# A fitted model's guesses (not first-principles results)

[ML-r²SCAN+rVV10] Zn2In2S5 (P-3m1), (0001) surface: tensile surface stress averaged over directions = 0.12 N/m
[ML-r²SCAN+rVV10 shifted to the HSE06 gap] CaSn5S6 (C2/m, #12): onset of direct absorption at 1 per μm = 0.72 eV